Machine-learning estimates, not calculations

At the ML-estimated HSE06 level, a complex of O in place of one Hf atom and interstitial Cu in monoclinic HfO2 (remark: shallow levels aren't counted) shows a ε(0/-1) measured down from the conduction band edge of 2.63 eV.
According to ML-predicted HSE06, S on Ge's site next to Ti on Ge's site in germanium (remark: shallow levels aren't counted) has a ε(+2/+1) measured down from the conduction band edge of 0.55 eV.
At the estimated HSE06 level, the nearest-neighbour configuration of Hf on the Ga sublattice and one Ge atom in place of a host Ga atom in wurtzite GaN (remark: shallow levels aren't counted) shows a distance of the +2/0 level below the conduction band of 0.01 eV.
At the ML-HSE06 level, Be at a site normally held by Al and Zr substituting for Al side by side in α-Al2O3 (remark: shallow levels aren't counted) shows a CBM-referenced depth of ε(+1/0) of 7.36 eV.
At the ML-estimated HSE06 level, the F_i defect with a single Li interstitial as its nearest neighbour in monoclinic ZrO2 (remark: shallow levels aren't counted) shows a transition level below conduction band (+1/0) of 4.13 eV.
At the estimated HSE06 level, the Mn_i-O_i complex in bixbyite Y2O3 (remark: shallow levels aren't counted) shows a +3/+2 thermodynamic level below the CBM of 4.97 eV.
According to ML-estimated HSE06, the 1NN complex of one P atom in place of a host Si atom with the Li_i defect in SiGe, ordered as zinc blende (the real alloy is random) (remark: shallow levels aren't counted) has a ε(+2/0) measured down from the conduction band edge of 0.28 eV.
According to ML-predicted HSE06, one Ga atom in place of a host Si atom adjacent to the Si_N substitutional defect in sinoite (Si2N2O) (remark: shallow levels aren't counted) has a +2/+1 level below the conduction band minimum of 5.31 eV.